{"formula": "c-BN(001) covered by Sn", "xc": "ML-r2SCAN meta-GGA", "interfacial energy γ [J/m2]": 4.6}
{"formula": "Si(110) covered by Pd3P", "xc": "ML-r2SCAN meta-GGA", "interfacial energy γ [J/m2]": -0.1}
{"formula": "CdSe(10-10) covered by La2Sn5", "xc": "ML-r2SCAN meta-GGA", "interfacial energy γ [J/m2]": -0.7}
{"formula": "ZnO(000-1) covered by Zr", "xc": "ML-r2SCAN meta-GGA", "interfacial energy γ [J/m2]": -6.8}
{"formula": "AlGaN2(000-1) covered by LaZn5", "xc": "ML-r2SCAN meta-GGA", "interfacial energy γ [J/m2]": 1.1}
{"formula": "InAlAs2(110) covered by VB2", "xc": "ML-r2SCAN meta-GGA", "interfacial energy γ [J/m2]": 1.7}
{"formula": "α-FeSi2 on Ge(111)", "xc": "ML-r2SCAN meta-GGA", "interfacial energy γ [J/m2]": 1.6}
{"formula": "β-Ga2O3(001) covered by PdZn", "xc": "ML-r2SCAN meta-GGA", "interfacial energy γ [J/m2]": 1.6}